Surrogate-model predictions

formula  functional  remark  work of separation [J m⁻²]
Ti2GaN(0001) [P6_3/mmc] grown on CdZnTe2(001) [P-4m2] [zincblende (100)]  surrogate r2SCAN+rVV10  this method failed a lab check: work of separation  2.26
Y3Ge4(001) [Cmcm] grown on PdHg(111) [P4/mmm]  surrogate r2SCAN+rVV10  -  2.62
Pm-3m KTaO3(110) on P63/mmc TlInS2(10-12)  surrogate r2SCAN+rVV10  -  0.94
F-43m TmNiSb(110) on I4/m Ba2CaWO6(112)  surrogate r2SCAN+rVV10  -  1.75
Th(100) [Fm-3m] grown on MoC(10-10) [P-6m2]  surrogate r2SCAN+rVV10  -  3.93
RuO2(101) [P4_2/mnm] grown on CrO2(101) [P4_2/mnm]  surrogate r2SCAN+rVV10  -  3.87
NbP(103) [I4_1md] grown on PtCoO2(01-12) [R-3m]  surrogate r2SCAN+rVV10  -  1.95
TaAs2(20-1) [C2/m] grown on TaSe3(001) [P2_1/m]  surrogate r2SCAN+rVV10  -  0.61
P4/mbm Ta3B2(111) on R-3m RbTbSe2(10-11)  surrogate r2SCAN+rVV10  this method failed a lab check: work of separation  1.34
Fm-3m ZrN(100) on P-3m1 Ta2C(0001)  surrogate r2SCAN+rVV10  -  2.77
Cr3C2(001) [Pnma] grown on ZnTe(110) [F-43m]  surrogate r2SCAN+rVV10  this method failed a lab check: work of separation  1.94
As(0001) [R-3m] grown on NbN(100) [Fm-3m]  surrogate r2SCAN+rVV10  -  1.05
Ti3InN(100) [Pm-3m] grown on V3B4(110) [Immm]  surrogate r2SCAN+rVV10  -  4.76
Sr2Ru3O10(100) [C2/m] grown on Cu(100) [Fm-3m]  surrogate r2SCAN+rVV10  -  1.8
PtSn2(110) [Fm-3m] grown on TaN(10-10) [P-6m2]  surrogate r2SCAN+rVV10  -  0.78
Ta(110) [Im-3m] grown on HfH2(112) [I4/mmm]  surrogate r2SCAN+rVV10  -  3.12